AgYO2 [Pna21], neutral Ag vacancy, Ag-rich / ML-r²SCAN / E_form 0.95 eV
Sc₂TiPd₅C₂ [No. 127], neutral missing palladium atom (v_Pd), Pd-rich / ML-r²SCAN / E_form 1.67 eV